# Properties predicted by machine learning for possibly hypothetical materials (not calculations)

[ML-r²SCAN] CoNi/amorphous ZrO2 interface, interfacial oxygen 2 nm⁻² (remark: a learned potential made the glass): unrelaxed W_ad = 2.4 J m⁻²
[ML-r²SCAN] Bi2CrTi4 (space group I4/mcm): E_form = -0.2 eV per atom
[ML-HSE] FeSbO4 (space group C2/c), Sn replacing Fe (Sn_Fe) (remark: further charges may be stable): (0/1-) acceptor level above the valence band = 3.2 eV
[ML-r²SCAN] amorphous Si55B23Mg22 oxynitride with 59% N (remark: a learned potential made the glass): DC dielectric constant = 8